Properties predicted by machine learning for possibly hypothetical materials (not first-principles results).

When In3GaFe3Rh4Au (P4/mmm) is calculated with ML-r²SCAN, the formation energy is -0.27 eV per atom.